Machine-learning estimates, not calculations

P63/mcm Zr5Ge3(10-10) on Pm-3m LaSn3(110) was studied in ML-r2SCAN+rVV10, where its work of separation equals 2.6 J/m². Within ML-r2SCAN+rVV10, tetragonal Co₂B(101) grown on orthorhombic Ca₃SiO(001) (remark: this method failed a lab check: work of separation) is found to have a work of separation of 1.9 J/m².